Values estimated by a neural network (not calculations):

With ML-r2SCAN+rVV10, we obtain for amorphous 71Nb₂O₅·29Al₂O₃ (remark: a learned potential made the glass) a mass per unit volume of 4.04 g/cm³. With ML-r2SCAN, we obtain for Pd3Sn on Ge(001) an interface energy per unit area of 0.33 J m-2. Calculations on amorphous Pb95Ge5 oxide with ML-r2SCAN with HSE06's shift (remark: a learned potential made the glass; this method failed a lab check) yield a predicted optical band gap (Tauc) of 2.68 eV. Calculations on YSe (100) [Fm3̄m] on GeO₂ (100) [P4₂/mnm] with ML-r2SCAN+rVV10 (remark: this method failed a lab check) yield an ideal work of separation (W_sep) of 2.15 J m-2. With ML-r2SCAN+rVV10, we obtain for rhombohedral ScH₂Br (R3̄m, no. 166) an effective mass of electrons of 1.03 m_0. Calculations on a-Si₀.₅₈B₀.₃₇Zr₀.₀₅O₁.₅₀₇N₀.₂₀₅ with ML-r2SCAN with HSE06's shift (remark: a learned potential made the glass; this method failed a lab check) yield a predicted optical band gap (Tauc) of 5.39 eV. Calculations on amorphous Ge24Te39Ga37 with ML-r2SCAN+D3 (remark: a learned potential made the glass) yield a formation energy of -0.20 eV per atom. With ML-r2SCAN+rVV10 with HSE06 band edges, we obtain for As on Te's site in BaTe2 (I4/mcm) (in the growth that favours it most) (remark: further charges may be stable) a defect formation enthalpy with the Fermi energy at midgap of 1.00 eV. Calculations on the (112̄0) surface plane of hexagonal ZrIn₂ (P6₃/mmc, no. 194) with ML-RPBE yield a ΔE_N (RPBE) of -1.35 eV. Calculations on the (114) surface plane of tetragonal BaCdBi₂ (I4/mmm, no. 139) with ML-r2SCAN+rVV10 yield a surface formation energy of 0.63 J m-2. With ML-r2SCAN, we obtain for the (211) surface plane of tetragonal YNb₂Ge₂ (I4/mmm, no. 139) a surface formation energy of 1.81 J m-2. Calculations on tetragonal SnIr₄PdPt₁₅Au₉ (P4/mcc, no. 124) with ML-r2SCAN yield a ħω_p of 4.31 eV. With ML-r2SCAN+rVV10 with HSE06 band edges, we obtain for monolayer MoSi₂N₄ supported on NbC (100) (remark: this method failed a lab check) a barrier height Φ_Bn of 0.05 eV. Calculations on the TiNi₃/Si (111) interface, with interfacial P with ML-r2SCAN with HSE06 band edges (remark: this method failed a lab check) yield a barrier height Φ_Bn of 0.46 eV. Calculations on TeS7 (P212121) with ML-r2SCAN+rVV10 yield an enthalpy of formation of 0.05 eV per atom. Calculations on orthorhombic Zn₃Ti₂O₇ (Fmm2, no. 42) with ML-r2SCAN yield an average lattice thermal conductivity κ_L at 300 K without isotope scattering (Boltzmann transport equation, r2SCAN) of 3.6 W/m-K. Calculations on the interface between a-AlScO₃ and GaAs with ML-r2SCAN with hybrid band edges (remark: a learned potential made the glass; this method failed a lab check) yield a CBM of AlScO₃ relative to GaAs of 2.26 eV. Calculations on a film of Mg (0001) on ZnTiO₃ (0001) with ML-r2SCAN+rVV10 (remark: this method failed a lab check) yield a separation work of 1.47 J m-2. Calculations on monoclinic LuMg₃N₁₉ (P2/m, no. 10) with ML-r2SCAN+rVV10 yield a compression modulus of 46.2 GPa. With ML-r2SCAN+rVV10, we obtain for the (312̄) surface plane of monoclinic VOF₃ (Cc, no. 9) a surface formation energy of 0.22 J m-2. Calculations on monoclinic Rb₃PuCl₆ (P2₁/c, no. 14) with ML-HSE06 yield a high-frequency dielectric constant of 2.44. With ML-r2SCAN, we obtain for CaMnTi2N4 (Cmcm) a compression modulus of 179 GPa. With ML-r2SCAN+rVV10, we obtain for NbN (100) [Fm3̄m] on WO₃ (001) [P4/nmm] (remark: this method failed a lab check) an ideal work of separation (W_sep) of 1.66 J m-2. Calculations on orthorhombic SrZn₂O₃ (Pna2₁, no. 33) with ML-r2SCAN and HSE06 yield a low-frequency dielectric constant of 10.4.